# A fitted model's guesses for materials that may not exist (not calculations)

According to ML-r²SCAN, a (031) slab of V$_{5}$Bi$_{4}$ in #62 has a work function of 4.25 eV.
According to ML-r²SCAN, a (110) slab of PtNb in #62 has a work function of 4.43 eV.